Estimates, from a fitted model

Columns: ML-estimated elastic stiffness constant C11 [GPa]; ML-estimated linear thermal expansion coefficient [10⁻⁶/K]; ML-estimated formation enthalpy [eV/atom]; ML-estimated bulk modulus B [GPa]
Pd(AuF4)F | 41.2 20.3 -1.25 24
LiCaF₃ | 133 25.4 -3.82 75
Cs3Mn3WCl15 | 27.7 27.1 -1.68 16
Fe₃Ta | 257 9.4 -0.10 200
Re₀.₉₅Si₀.₀₅ | 558 6.5 -0.04 370
TiLa | 71 8.6 0.01 44
Mo₀.₉Cu₀.₁Si₂.₀₆₇ | 363 8.9 -0.38 200
ZnCu0.42Ni0.58 | 178 16.6 -0.23 130
Cl7Cs2GeK | 19.5 37.2 -1.78 12
Sc₀.₉₄Y₀.₀₆H₃ | 170 14.3 -0.54 80
Fe₂HoEuP₃ | 167 12.6 -1.09 78
InZnTlS₃ | 58 11.2 -0.73 33
ZrTe2O8 | 265 4.9 -1.79 130
Pd₂MnGe | 143 14.9 -0.50 140
CsB₂ | 87 17.3 0.08 36
PrVTeO6 | 120 10.4 -2.47 79
Ni₅₄Se₂₃Al₂₃ | 166 13.4 -0.56 100
BaY4Sb12 | 94 13.8 -0.75 50
Fe₂.₃₄Ga₀.₆₆O₄ | 286 9.6 -1.77 190
ordered MgSe₀.₂S₀.₈ | 132 16.5 -1.71 71
TaPt4 | 391 8.5 -0.54 270
Ta₀.₇₄W₀.₂₆ | 318 6.2 -0.05 220
WLiCsS₄ | 35.1 27.6 -1.06 14
Al₀.₈I₅.₆₈₈F₀.₆₃₂Ta₀.₈₈ | 16.0 28.2 -0.84 11
Ru₄YGe₁₂ | 224 11.1 -0.32 130
GePd₃ | 229 14.0 -0.49 180
KCs₂SbCl₆ [Fm-3m] | 31.1 33.5 -1.75 16
Rb0.8Cs0.2Cl | 36.7 39.6 -2.25 17
Cs₁.₄Rb₀.₆AgBiCl₆ | 41.9 24.7 -1.49 25
DyAg₀.₁₅B₂Ru₂.₈₅ | 354 8.0 -0.46 220
W₀.₉₂Mo₀.₀₈ | 522 4.8 -0.02 310
Cs₂SnI₅.₉₄Br₀.₀₆ [Fm-3m] | 15.2 39.7 -1.07 11